Estimated by a model fitted to DFT

formula  space group  case  method  result
hafnon, HfSiO4  -  +1 state of S(O) diffusing via V(O)  estimated r2SCAN  migration barrier 3.53 eV
AlN  -  Ag interstitial, q = 0, wurtzite  ML-HSE06  hopping barrier for long-range diffusion 0.46 eV
InP  F-43m  Mn substituting In and migrating via a In vacancy in the -2 charge state, zinc-blende  surrogate HSE06  migration enthalpy 1.94 eV
CdTe  F-43m  Ar atom at an interstitial site with charge 0, zinc-blende  ML-estimated r2SCAN  migration energy 0.75 eV